These calculated values have been blurred a little, so none is exact

cadmium(II) telluride, complex formed by a Cd vacancy and the H interstitial by approximate hybrid DFT (HSE06) => pair binding energy (positive = bound) for V_Cd⁰ + H_i¹⁺ -> (V_Cd-H_i)¹⁺ 0.68 eV